Machine-learning estimates, not calculations

* tin telluride (111) covered by magnesium silicide (111): surrogate r2SCAN+rVV10 work of separation 0.8 J/m²
* ZrPtGe(100) covered by zirconium trialuminide (001): surrogate r2SCAN+rVV10 work of separation 3.6 J/m²
* P-6m2 WC(10-10) on Immm Ti3B4(001): surrogate r2SCAN+rVV10 work of separation 4.6 J/m²
* gadolinium scandate (001) covered by aluminum(100): surrogate r2SCAN+rVV10 (remark: this method failed a lab check: work of separation) work of separation 1.3 J/m²
* ThIr5(11-21) covered by niobium monoboride (001): surrogate r2SCAN+rVV10 work of separation 5.3 J/m²
* I4/mcm Co2B(110) on P63/mmc Zn(0001): surrogate r2SCAN+rVV10 work of separation 3.5 J/m²
* technetium(0001) covered by silver(100): surrogate r2SCAN+rVV10 work of separation 3 J/m²
* RbTbS2(10-14) covered by lithium iodide (110): surrogate r2SCAN+rVV10 work of separation 0.4 J/m²
* Mo3Te4(01-12) covered by titanium(10-11): surrogate r2SCAN+rVV10 work of separation 2.1 J/m²
* PrHg(110) covered by YbIn(110): surrogate r2SCAN+rVV10 work of separation 2 J/m²
* P-3m1 Ta2C(01-11) on P-4m2 InGaAs2(100) [zincblende (110)]: surrogate r2SCAN+rVV10 (remark: this method failed a lab check: work of separation) work of separation 1.8 J/m²
* P212121 BaSiO3(001) on F-43m GaN(110): surrogate r2SCAN+rVV10 work of separation 1.3 J/m²
* nickel disilicide (110) covered by ScPt3(100): surrogate r2SCAN+rVV10 work of separation 3.8 J/m²
* rubidium hydride (110) covered by Mo3B2(100): surrogate r2SCAN+rVV10 (remark: this method failed a lab check: work of separation) work of separation 1.6 J/m²
* trigonal lanthanum oxide (0001) covered by lanthanum niobate (110): surrogate r2SCAN+rVV10 work of separation 1.1 J/m²
* Ti3O(10-11) covered by NdPt2(110): surrogate r2SCAN+rVV10 work of separation 4 J/m²
* lithium bromide (100) covered by tantalum nitride (10-11) [P-6m2]: surrogate r2SCAN+rVV10 (remark: this method failed a lab check: work of separation) work of separation 1 J/m²
* tricalcium tungstate (10-1) covered by LaCuO2(01-12): surrogate r2SCAN+rVV10 work of separation 1.4 J/m²
* I4/mcm Pt3Ge(101) on P63mc ZnO(0001)B: surrogate r2SCAN+rVV10 (remark: this method failed a lab check: work of separation) work of separation 1.8 J/m²
* rubidium azide (112) covered by magnesium oxide (100): surrogate r2SCAN+rVV10 work of separation 0.5 J/m²
* Fm-3m BaF2(111) on Fm-3m HfO2(111): surrogate r2SCAN+rVV10 work of separation 0.7 J/m²
* CaMg2As2(0001) covered by tungsten diboride (0001): surrogate r2SCAN+rVV10 (remark: this method failed a lab check: work of separation) work of separation 1.9 J/m²
* tantalum monoboride (010) covered by PrCd(110): surrogate r2SCAN+rVV10 work of separation 3.5 J/m²
* rubidium hexachloroplatinate (111) covered by silicon(111): surrogate r2SCAN+rVV10 work of separation 1.2 J/m²
* lanthanum bromide (11-20) covered by ruthenium(0001): surrogate r2SCAN+rVV10 (remark: this method failed a lab check: work of separation) work of separation 0.6 J/m²
* Nb3Al2C(110) covered by yttrium dihydride (110): surrogate r2SCAN+rVV10 work of separation 2.4 J/m²
* silver gallium telluride (110) covered by BaAg5(11-21): surrogate r2SCAN+rVV10 (remark: this method failed a lab check: work of separation) work of separation 1 J/m²
* niobium phosphide (001) covered by hexagonal lanthanum(0001): surrogate r2SCAN+rVV10 work of separation 3.2 J/m²
* YCu5(10-10) covered by LuIr2(100): surrogate r2SCAN+rVV10 work of separation 3.7 J/m²
* RbNdSe2(10-14) covered by iridium oxide (110): surrogate r2SCAN+rVV10 (remark: this method failed a lab check: work of separation) work of separation 1.4 J/m²
* platinum(001)/Ta-terminated tungsten carbide-structured tantalum nitride (0001) stack: surrogate r2SCAN+rVV10 (remark: this method has passed no lab check, and failed one on pairs that react) work of separation 6.9 J/m²
* scandium diboride (11-20) covered by aluminum(111): surrogate r2SCAN+rVV10 work of separation 3 J/m²